These calculated values have been blurred a little, so none is exact

At the approximate HSE06 level, a complex of F at an interstitial site and the Fe-on-Ga substitution at nearest-neighbour separation in wurtzite GaN (remark: Fe_Ga–F_i can rearrange into a lower defect; F_i can rearrange into a lower defect) shows a complex binding energy for total charge 0 of 0.94 eV.
According to approximate HSE06, B at a site normally held by C as a nearest neighbour of one Sn atom in place of a host C atom in C (space group Fd-3m) has a binding energy (positive if they attract) (Fermi level at the conduction band's bottom) of -0.78 eV.
According to approximate HSE06, a complex of Al substituting for Zn and a F interstitial in crystalline InGaZnO4, with Ga and Zn ordered in rows (remark: the host may rearrange around Al_Zn–F_i(+1); F_i can rearrange into a lower defect) has a binding energy (positive if they attract) (Al_Zn(+1) + F_i(0) → Al_Zn–F_i(+1)) of 0.24 eV.
According to approximate HSE06, a nearest-neighbor pair of substitutional Al on the Zr sublattice and Al in place of one Zr atom in HfZrO4 (space group Pc) (an ordered alloy) has a binding energy at E_F = the conduction band's bottom of 0.37 eV.
At the approximate HSE06 level, the Mg_Zr-Y_Zr complex in monoclinic ZrO2 shows a reaction energy gain for Mg_Zr(0) + Y_Zr(-1) → Mg_Zr–Y_Zr(-1) of 0.3 eV.
At the approximate HSE06 level, a S atom occupying an O site next to a Cu interstitial in monoclinic HfO2 (remark: the host may rearrange around S_O–Cu_i(+8); S_O–Cu_i(+8) may not be converged; the host may rearrange around S_O(+6); S_O(+6) may not be converged; a level of S_O–Cu_i may be missing) shows a binding energy (positive if they attract) (S_O(+6) + Cu_i(+2) → S_O–Cu_i(+8)) of -2.01 eV.
According to approximate HSE06, an extra, interstitial hydrogen atom beside magnesium replacing an aluminum atom in θ-Al2O3 (space group C2/m) has a charge-conserving binding energy for Mg_Al(-1) + H_i(+1) → Mg_Al–H_i(0) of 0.68 eV.
According to approximate HSE06, one C atom in place of a host B atom next to a vacancy on the B sublattice in BN (space group F-43m) (remark: v_B(-3) may not be converged) has a binding energy (positive if they attract) (C_B(+1) + v_B(-3) → C_B–v_B(-2)) of 2.37 eV.
At the approximate HSE06 level, the Ga_Si-Pt_Si pair in diamond cubic Si (space group Fd-3m) shows a fixed-charge binding energy for Ga_Si(-1) + Pt_Si(0) → Ga_Si–Pt_Si(-1) of 0.14 eV.
At the approximate HSE06 level, a vacant O site directly beside substitutional Li on the Zn site in wurtzite ZnO (remark: Li_Zn probably holds its hole too weakly here) shows a binding energy (positive if they attract) (Li_Zn(-1) + v_O(0) → Li_Zn–v_O(-1)) of -0.36 eV.
According to approximate HSE06, substitutional F on the C sublattice next to Si at a C site in 4H-SiC has a binding energy of the complex formed via F_C(+3) + Si_C(0) → F_C–Si_C(+3) of 0.29 eV.
According to approximate HSE06, As occupying one Si site and the P_Ge substitutional defect on neighbouring sites in SiGe, ordered as zinc blende (the real alloy is random) (remark: As_Si–P_Ge can rearrange into a lower defect) has a binding energy (positive if they attract) (between neutral defects) of 0.54 eV.
According to approximate HSE06, the Al_Ge substitutional defect and the Ge vacancy side by side in germanium (remark: Al_Ge–v_Ge(-2) may not be converged) has a binding energy (positive if they attract) (between neutral defects) of 1.08 eV.